A fitted model's guesses for known or invented materials (not calculations).

ML-r2SCAN meta-GGA run on MoO3 (C2/c), (10-1) surface finished: specific surface energy = 0.32 J/m2
an ML model of a dielectric-dependent hybrid + SOC run on β-(Al0.375Ga0.625)2O3/β-Al1.25In0.5Ga0.25O3, strained to β-AlGaO3 (−201) (remark: this method failed a lab check) finished: valence band offset of the first layer with respect to the second layer = -0.32 eV
ML-r²SCAN on a learned potential's paths run on CaP2O6 (C2/c), P migration by the interstitial mechanism, charge: 2, path: the easiest finished: migration energy = 1.13 eV
ML-r²SCAN+rVV10 run on Pnma Ni2Si(001) on P-4m2 HgCdTe2(100) [zincblende (110)] (remark: this method failed a lab check) finished: work of separation = 1.50 J/m2
ML-r2SCAN meta-GGA run on Si70C7N23 glass (density 2.445 g/cm³) (remark: a learned potential made the glass) finished: static dielectric constant = 15.0
ML-r²SCAN+rVV10 run on Fm-3m HoAs(100) on I4/mmm ZrH2(101) (remark: this method failed a lab check) finished: work of separation = 1.42 J/m2
ML-r2SCAN meta-GGA run on Ti6FeZn(1 0 1) (#139) finished: electron work function = 3.67 eV
ML-r2SCAN meta-GGA run on tricalcium tungstate (Ca3WO6) (#14) finished: electronic contribution to the dielectric constant from r2SCAN = 4.03
ML-r²SCAN+rVV10 run on Si0.46Ti0.31La0.23O1.105N0.52 glass (remark: a learned potential made the glass) finished: formation energy relative to the pure elements = -2.67 eV atom⁻¹
ML-r2SCAN meta-GGA run on Rb2ZrBaTe4 (#13) finished: electronic contribution to the dielectric constant from r2SCAN = 6.06
ML-r²SCAN with HSE06 band edges run on AlAs (001)/Mg2Cu interface (remark: this method failed a lab check) finished: Schottky barrier Φ_n = 0.70 eV
ML-r2SCAN meta-GGA run on CaGdMg4Ti12NbO33 (#1) finished: ε_inf = 4.94
ML-r²SCAN+rVV10 run on amorphous Si85Sn15 oxynitride with 41% N (remark: a learned potential made the glass) finished: volumetric mass density = 3.27 g cm⁻³
ML-r²SCAN+rVV10 with HSE06 band edges run on hexagonal BaAgSb (0001)/orthorhombic SrZnO2 (001) interface finished: valence band offset of the film with respect to the substrate = 4.01 eV
ML-r2SCAN meta-GGA run on Ba2CoRu3Sb4 (#115) finished: bulk modulus K = 79 GPa
ML-r2SCAN meta-GGA run on CuHg2 (Fd-3m), (100) surface finished: specific surface energy = 0.39 J/m2
ML-r2SCAN meta-GGA run on GeBi4Se4S3 (#160) finished: electronic contribution to the dielectric constant from r2SCAN = 15.4
ML-r2SCAN meta-GGA run on platinum (Pt), Cu as a dilute alloying solute finished: solution energy relative to the elemental solute = -0.45 eV
ML-r²SCAN with HSE06 band edges run on zinc gallate (ZnGa2O4) (#74), point defect Cl_{O} (remark: further charges may be stable) finished: (-/0) CTL above the VBM = 3.67 eV
ML-r²SCAN with HSE06 band edges run on GdSi on F-terminated diamond(110) (remark: this method failed a lab check; 4f levels left out) finished: Schottky barrier Φ_n = 0.65 eV
ML-r²SCAN+rVV10 run on WAg2Se4 (2L) (remark: this method failed a lab check) finished: work of separation = 0.280 J/m2
ML-DD-RSH-CAM run on BaMo6O12 (R-3), Pr on Ba's site (remark: further charges may be stable; 4f levels left out) finished: (0/+) CTL above the VBM = 2.19 eV
an ML model of a dielectric-dependent hybrid + SOC run on β-(Al0.375Ga0.625)2O3/β-AlGaO3, strained to β-Al0.25Ga1.75O3 (001) (remark: this method failed a lab check) finished: conduction band offset of the second layer with respect to the first layer = 0.28 eV
ML-r2SCAN meta-GGA run on Si2Pd3Rh (#99) finished: bulk modulus K = 195 GPa
ML-r²SCAN+rVV10 run on amorphous Al60B36Ti4 oxide (remark: a learned potential made the glass) finished: formation energy relative to the pure elements = -2.96 eV atom⁻¹
ML-r²SCAN+rVV10 with HSE06 band edges run on film of Ru (0001) on LaScO3 (010) finished: Schottky barrier Φ_n = 3.04 eV
an ML model of the study of a defect (r²SCAN, against HSE06's band edges) run on CdZnSi2As4 (#82), point defect B_{Si} (remark: further charges may be stable) finished: ΔH_f of the defect at E_F = E_VBM + E_g/2 in its most favorable growth limit = 0.88 eV
ML-r2SCAN meta-GGA run on SiRh6Au3(1 1 -1) (#11) finished: specific surface energy = 1.61 J/m2
ML-r²SCAN+rVV10 with HSE06 band edges run on Pm-3m AuZn(110) on C2/c SnNb2O6(100) (remark: this method failed a lab check) finished: Schottky barrier Φ_n = 0.86 eV
ML-r²SCAN+rVV10 run on Ge3Se4 (#166) finished: predicted energy gap = 0.00 eV
ML-r2SCAN meta-GGA run on LaAsO4 (I41/a) finished: ε_inf = 3.75
ML-HSE06 hybrid DFT run on Cs2InCu3Te2Se2 (#1) finished: predicted energy gap = 1.88 eV